Estimates for ideal, clean interfaces

Crystal & Theory & Remark & Result \\
\hline
Li(110) on B-ended ReB2(0001) (rhenium diboride structure) & ML-estimated r²SCAN+rVV10 & this method has passed no lab check, and failed one on pairs that react & interface separation energy 2.76 J/m2 \\
SrCO3(001) [Pnma] on CaP(10-10) [P-62m] & ML-estimated r²SCAN+rVV10 & - & work of separation per unit area 0.85 J/m2 \\